Predictions of a model fitted to DFT for known or invented materials (not simulated directly):

Crystal; Symmetry; System; Method; E_vac − E_VBM [eV]
NpO6Rb2Zr(331); Fm-3m, No. 225; from the bulk band edges; ML-r²SCAN; 5.4